Estimates from a network trained on simulations

[ML-DFT (r2SCAN)] CdPtNb2O8 (space group P2, no. 3): effective LO phonon energy ħω_LO = 62 meV